Machine-learning estimates for real and hypothetical materials:

* TiN(100)/1L-SnSe contact: ML-r2SCAN+rVV10 unrelaxed W$_{sep}$ 0.79 J/m^2
* monolayer InSe on As(01-12): ML-r2SCAN+rVV10 unrelaxed W$_{sep}$ 0.28 J/m^2
* Cr(100)/1L-phosphorene contact: ML-r2SCAN+rVV10 unrelaxed W$_{sep}$ 6.57 J/m^2
* PdTe$_2$/1L-MoSi$_2$N$_4$ contact: ML-r2SCAN+rVV10 unrelaxed W$_{sep}$ 0.27 J/m^2
* NbSe$_2$/1L-MoTe$_2$ contact: ML-r2SCAN+rVV10 unrelaxed W$_{sep}$ 0.35 J/m^2
* monolayer PdSe2 on ZrSiTe: ML-r2SCAN+rVV10 unrelaxed W$_{sep}$ 0.29 J/m^2
* NbN(100)/1L-MoSi$_2$N$_4$ contact: ML-r2SCAN+rVV10 unrelaxed W$_{sep}$ 0.66 J/m^2
* Bi(0001)/1L-HfS$_2$ contact: ML-r2SCAN+rVV10 unrelaxed W$_{sep}$ 0.29 J/m^2
* monolayer WSi2N4 on Ru(10-11): ML-r2SCAN+rVV10 unrelaxed W$_{sep}$ 0.61 J/m^2
* Nb(100)/1L-GaS contact: ML-r2SCAN+rVV10 unrelaxed W$_{sep}$ 5.94 J/m^2
* Al(110)/1L-ZrS$_3$ contact: ML-r2SCAN+rVV10 unrelaxed W$_{sep}$ 1.38 J/m^2
* Ir(110)/1L-Bi$_2$Se$_3$ contact: ML-r2SCAN+rVV10 unrelaxed W$_{sep}$ 3.36 J/m^2
* monolayer SnS2 on Sb(01-12): ML-r2SCAN+rVV10 unrelaxed W$_{sep}$ 0.34 J/m^2
* monolayer PtS2 on Cu3Au(111): ML-r2SCAN+rVV10 unrelaxed W$_{sep}$ 1.12 J/m^2
* NbN(100)/1L-SnS$_2$ contact: ML-r2SCAN+rVV10 unrelaxed W$_{sep}$ 2.91 J/m^2
* monolayer BiOI on NiSi2(111): ML-r2SCAN+rVV10 unrelaxed W$_{sep}$ 0.28 J/m^2
* monolayer PtSe2 on Al(110): ML-r2SCAN+rVV10 unrelaxed W$_{sep}$ 0.85 J/m^2
* monolayer α-In2Se3 (octahedral In down) on CoSi2(111): ML-r2SCAN+rVV10 unrelaxed W$_{sep}$ 1.21 J/m^2
* Nb$_2$CS$_2$/1L-SnSe contact: ML-r2SCAN+rVV10 unrelaxed W$_{sep}$ 0.43 J/m^2
* Cu(100)/1L-MoS$_2$ contact: ML-r2SCAN+rVV10 unrelaxed W$_{sep}$ 1.12 J/m^2
* VS$_2$/1L-SnSe contact: ML-r2SCAN+rVV10 unrelaxed W$_{sep}$ 0.42 J/m^2
* ZrSiS/1L-HfS$_2$ contact: ML-r2SCAN+rVV10 unrelaxed W$_{sep}$ 0.26 J/m^2
* Zn(10-10)/1L-α-In$_2$Se$_3$ (octahedral In down) contact: ML-r2SCAN+rVV10 unrelaxed W$_{sep}$ 0.52 J/m^2
* Cu(111)/1L-BiOBr contact: ML-r2SCAN+rVV10 unrelaxed W$_{sep}$ 0.43 J/m^2
* 1T-TaS$_2$/1L-PdSe$_2$ contact: ML-r2SCAN+rVV10 unrelaxed W$_{sep}$ 0.29 J/m^2
* Rh(111)/1L-SnO contact: ML-r2SCAN+rVV10 unrelaxed W$_{sep}$ 2.33 J/m^2
* monolayer MoSi2N4 on Bi(01-12): ML-r2SCAN+rVV10 unrelaxed W$_{sep}$ 0.29 J/m^2
* monolayer PdSe2 on Sb(0001): ML-r2SCAN+rVV10 unrelaxed W$_{sep}$ 0.32 J/m^2
* VS$_2$/1L-α-In$_2$Se$_3$ (octahedral In down) contact: ML-r2SCAN+rVV10 unrelaxed W$_{sep}$ 0.25 J/m^2
* Ti$_2$CCl$_2$/1L-Sb$_2$Te$_3$ contact: ML-r2SCAN+rVV10 unrelaxed W$_{sep}$ 0.22 J/m^2
* RuO$_2$(110)/1L-Bi$_2$Te$_3$ contact: ML-r2SCAN+rVV10 unrelaxed W$_{sep}$ 0.57 J/m^2
* Sn(100)/1L-ZrS$_3$ contact: ML-r2SCAN+rVV10 unrelaxed W$_{sep}$ 0.36 J/m^2